ML estimates for materials that may not exist (not calculations):

Crystal, Symmetry, System, Method, Remark, Transition level above valence band (+1/0) [eV]
tetragonal AgIn3P2Se2, P-4m2, F on the Se site, ML-HSE06, further charges may be stable, 0.92
orthorhombic YTlO3, Pnma, vanadium on the Tl site, ML-r2SCAN with HSE06 band edges, further charges may be stable, 2.20
cubic germanium carbide, F-43m, Ge-on-C antisite defect, ML-r2SCAN with HSE06 band edges, further charges may be stable, 0.31
orthorhombic Al2GeO5, Pnnm, Ge self-interstitial, ML-HSE06, further charges may be stable, 4.29